Machine-learning estimates for possibly hypothetical materials (not calculations):

Formula & Functional & Remark & Formation energy [eV atom⁻¹] \\
\hline
amorphous In–Sb–Te–S (21 at.% In, 7 at.% Sb, 64 at.% Te and 8 at.% S) & ML-r2SCAN+rVV10 & a learned potential made the glass & -0.17 \\
amorphous Hf-Nb-Sr-O-N (cation ratio Hf:Nb:Sr = 84:13:3, N/(N+O) = 0.5) & ML-r2SCAN+rVV10 & a learned potential made the glass & -2.61 \\
amorphous Ge–Si–Te–S (29 at.% Ge, 5 at.% Si, 44 at.% Te and 22 at.% S) & ML-r2SCAN+rVV10 & a learned potential made the glass & -0.09 \\
amorphous Zn0.48Sn0.25Ga0.17Hf0.1Ox & ML-r2SCAN+rVV10 & a learned potential made the glass & -1.97 \\
amorphous Ge36Si18Se21Te25 & ML-r2SCAN+rVV10 & a learned potential made the glass & -0.02 \\
amorphous In–Te (14 at.% In and 86 at.% Te) & ML-r2SCAN+rVV10 & a learned potential made the glass & -0.03 \\
amorphous Zn75La15Fe10 oxide & ML-r2SCAN+rVV10 & a learned potential made the glass & -1.98 \\
amorphous Al-Ta-O-N (cation ratio Al:Ta = 89:11, N/(N+O) = 0.9) & ML-r2SCAN+rVV10 & a learned potential made the glass & -1.52 \\